Estimated by a model fitted to DFT

Q: What does ML-predicted r2SCAN+rVV10 give for P63/mmc Mo2GaC(10-10) on P63/mmc Ti2AlN(10-10)?
A: The ideal work of separation is 4.15 J m⁻².

Q: What does ML-predicted r2SCAN+rVV10 give for a hexagonal Yb3Si5(10-11)/MoSi2-type TaNi2(001) junction?
A: The ideal work of separation is 3.29 J m⁻².

Q: What does ML-predicted r2SCAN+rVV10 give for the Rh(001)/TaN-terminated Ta2N(10−11) interface (remark: this method has passed no lab check, and failed one on pairs that react)?
A: The ideal work of separation is 4.17 J m⁻².

Q: What does ML-predicted r2SCAN+rVV10 give for a cubic VH2(111)/4H SiC(0001)B junction (remark: this method failed a lab check: work of separation)?
A: The ideal work of separation is 3.53 J m⁻².

Task: estimate the ML-predicted r2SCAN+rVV10 result for P4/mmm MnIr(112) on I4/mcm Ir3Si(110).
Answer: ideal work of separation 4.96 J m⁻²

Task: estimate the ML-predicted r2SCAN+rVV10 result for an orthorhombic TiSi(110)/MAX-phase Ti2GaN(0001) junction.
Answer: ideal work of separation 3.94 J m⁻²

Q: What does ML-predicted r2SCAN+rVV10 give for a bcc Mo(111)/zinc-blende ZnTe(111)B junction (remark: this method failed a lab check: work of separation)?
A: The ideal work of separation is 2.21 J m⁻².

Q: What does ML-predicted r2SCAN+rVV10 give for a rhombohedral HgIn(01-12)/tetragonal FePt(101) junction?
A: The ideal work of separation is 2.17 J m⁻².

Task: estimate the ML-predicted r2SCAN+rVV10 result for Pd(111) on Ca-ended CaSnO3(010) (orthorhombic perovskite structure) (remark: this method failed a lab check: a work of adhesion's change between two substrates).
Answer: ideal work of separation 1.18 J m⁻²

Task: estimate the ML-predicted r2SCAN+rVV10 result for Fm-3m Cu(110) on Cmce Bi2TeO6(110) (remark: this method failed a lab check: work of separation).
Answer: ideal work of separation 1.93 J m⁻²

Task: estimate the ML-predicted r2SCAN+rVV10 result for a hexagonal Ti(0001)/tetragonal Ni2B(101) junction.
Answer: ideal work of separation 5.32 J m⁻²

Q: What does ML-predicted r2SCAN+rVV10 give for an orthorhombic BaPd(010)/hexagonal Tc(10-11) junction?
A: The ideal work of separation is 2.09 J m⁻².

Task: estimate the ML-predicted r2SCAN+rVV10 result for a rhombohedral GaF3(01-12)/perovskite CaSnO3(010) junction.
Answer: ideal work of separation 0.79 J m⁻²

Task: estimate the ML-predicted r2SCAN+rVV10 result for an A15 Cr3Si(100)/tetragonal CrO2(100) junction.
Answer: ideal work of separation 2.93 J m⁻²

Q: What does ML-predicted r2SCAN+rVV10 give for a hexagonal WSe2(0001)/monoclinic Ga4GeO8(20-1) junction?
A: The ideal work of separation is 0.29 J m⁻².

Q: What does ML-predicted r2SCAN+rVV10 give for an orthorhombic CoGe2(201)/trigonal GeO2(10-10) junction (remark: this method failed a lab check: work of separation)?
A: The ideal work of separation is 2 J m⁻².

Task: estimate the ML-predicted r2SCAN+rVV10 result for a tetragonal CuGaSe2(101)/2H-AgAlO2(10-10) junction.
Answer: ideal work of separation 0.71 J m⁻²

Q: What does ML-predicted r2SCAN+rVV10 give for a hexagonal Tc(0001)/rhombohedral BaSnF6(11-20) junction (remark: this method failed a lab check: work of separation)?
A: The ideal work of separation is 0.67 J m⁻².

Q: What does ML-predicted r2SCAN+rVV10 give for Fm-3m LaSb(100) on P42/mnm FeF2(110) (remark: this method failed a lab check: work of separation)?
A: The ideal work of separation is 1.14 J m⁻².

Q: What does ML-predicted r2SCAN+rVV10 give for a bcc Cr(110)/orthorhombic Pd3S(001) junction?
A: The ideal work of separation is 3.63 J m⁻².

Task: estimate the ML-predicted r2SCAN+rVV10 result for an orthorhombic Ca2SiO4(110)/orthorhombic InI(001) junction.
Answer: ideal work of separation 0.83 J m⁻²

Task: estimate the ML-predicted r2SCAN+rVV10 result for a hexagonal NbN(10-12)/orthorhombic AuSn4(001) junction.
Answer: ideal work of separation 2.9 J m⁻²

Task: estimate the ML-predicted r2SCAN+rVV10 result for a monoclinic Pd7Se2(100)/hexagonal Ti3Se4(10-10) junction.
Answer: ideal work of separation 2.09 J m⁻²

Q: What does ML-predicted r2SCAN+rVV10 give for Im-3m Cs(100) on Pbcn Rh2S3(100) (remark: this method failed a lab check: work of separation)?
A: The ideal work of separation is 1.42 J m⁻².

Task: estimate the ML-predicted r2SCAN+rVV10 result for an orthorhombic Nb3B4(001)/cubic SrSe(100) junction (remark: this method failed a lab check: work of separation).
Answer: ideal work of separation 1.12 J m⁻²

Task: estimate the ML-predicted r2SCAN+rVV10 result for a tetragonal LuVO4(100)/rhombohedral Ge4As2Te7(0001) junction.
Answer: ideal work of separation 0.33 J m⁻²

Task: estimate the ML-predicted r2SCAN+rVV10 result for a CsCl-type ThTe(100)/hexagonal Sr(0001) junction.
Answer: ideal work of separation 1.52 J m⁻²

Q: What does ML-predicted r2SCAN+rVV10 give for a hexagonal Ta2AlC(0001)/rhombohedral Ba2NF(0001) junction (remark: this method failed a lab check: work of separation)?
A: The ideal work of separation is 1.43 J m⁻².

Q: What does ML-predicted r2SCAN+rVV10 give for the Sc(0001)/4H-type SiC(10−10) interface (remark: this method failed its lab check)?
A: The ideal work of separation is 4.12 J m⁻².

Task: estimate the ML-predicted r2SCAN+rVV10 result for a tetragonal TeO2(100)/α-Cr2O3(10-11) junction.
Answer: ideal work of separation 0.76 J m⁻²

Task: estimate the ML-predicted r2SCAN+rVV10 result for a cubic YPd3(100)/cubic ScAl3(111) junction.
Answer: ideal work of separation 3.77 J m⁻²

Q: What does ML-predicted r2SCAN+rVV10 give for a cubic LaZn(100)/cubic BaF2(111) junction (remark: this method failed a lab check: work of separation)?
A: The ideal work of separation is 0.77 J m⁻².